Learned estimates of DFT results for known or invented materials

formula  symmetry  system  functional  remark  result
melt-quenched amorphous (Ta$_{2}$O$_{5}$)$_{0.6}$(SiO$_{2}$)$_{0.4}$  -  -  ML-r²SCAN  a learned potential made the glass  static dielectric constant 13.2
lead zirconium oxide (Pb$_{7}$Zr$_{3}$O$_{20}$)  Cmmm  -  ML-HSE06  -  predicted band gap 1.71 eV
melt-quenched amorphous (La$_{2}$O$_{3}$)$_{0.417}$(Al$_{2}$O$_{3}$)$_{0.322}$(SiO$_{2}$)$_{0.261}$  -  -  ML-r²SCAN  a learned potential made the glass  formation energy -3.41 eV/atom
strontium ruthenium silicide (Sr$_{2}$RuSi$_{2}$)  C2/m  -  ML-HSE06  -  predicted band gap 0.00 eV
Ni (111) in contact with berlinite-structured GaPO$_{4}$ (01−12)  -  -  ML-r²SCAN+rVV10 with HSE06 band edges  -  electron barrier 2.54 eV
lanthanum zinc nitride (LaZn$_{2}$N$_{2}$)  I4/mcm  -  ML-r²SCAN+rVV10  -  predicted band gap 0.00 eV
Rh (110)/single-layer GeS  -  -  ML-r²SCAN+rVV10 with HSE06 band edges  this method failed a lab check  electron barrier 0.98 eV
zirconium platinum germanide (Zr$_{2}$Pt$_{9}$Ge)  P4/mmm  -  ML-r²SCAN  -  phonon-limited resistivity at 300 K 31.6 μΩ cm
barium copper sulfide (BaCu$_{2}$S$_{4}$)  P2$_{1}$/c  -  ML-r²SCAN  -  predicted band gap 1.02 eV
RuO$_{2}$ (110)/single-layer SnS  -  -  ML-r²SCAN+rVV10 with HSE06 band edges  this method failed a lab check  electron barrier 1.25 eV
Ba-Mg-Ga compound BaMg$_{3}$Ga$_{2}$  Immm  barium–gallium anti-site defect pair, charge: 0  ML-r²SCAN  -  energy to exchange two nearby atoms 3.24 eV
TlTeF$_{5}$  Cm  -  ML-r²SCAN  -  hole mass 2.94 m_e
ZrIr3 on O-terminated diamond(110)  -  -  ML-r²SCAN with HSE06 band edges  this method failed a lab check  electron barrier 3.59 eV
Pt2Ge on Si(110), with segregated Pd  -  -  ML-r²SCAN  -  interface energy -0.59 J/m²
BL TaFeSe$_{3}$  -  -  ML-r²SCAN+rVV10  this method failed a lab check  work of separation 0.315 J/m²
L10 MnPt (001)/cubic Xe (100), coincidence cell 4  -  -  ML-r²SCAN+rVV10  this method failed a lab check  work of separation 0.19 J/m²